{"compound": "BN2Na3", "space_group": "No. 14", "system": "vacancy on the boron sublattice (V_B)", "method": "ML-r²SCAN with HSE06 band edges", "remark": "further charges may be stable", "(0/-) defect level above the top of the valence band [eV]": 2.6}
{"compound": "CrO6PbSb", "space_group": "No. 163", "system": "vacancy on the oxygen sublattice (V_O)", "method": "ML-DD-RSH-CAM", "remark": "further charges may be stable", "(0/-) defect level above the top of the valence band [eV]": 2.4}
{"compound": "gadolinium hafnate", "space_group": "No. 12", "system": "vacancy on the oxygen sublattice (V_O)", "method": "ML-DD-RSH-CAM", "remark": "further charges may be stable", "(0/-) defect level above the top of the valence band [eV]": 6.7}
{"compound": "ordered Ga0.5Al0.5Sb", "space_group": "No. 122", "system": "tellurium replacing antimony (Te_Sb)", "method": "ML-r²SCAN+rVV10 with HSE06 band edges", "remark": "further charges may be stable", "(0/-) defect level above the top of the valence band [eV]": 1.4}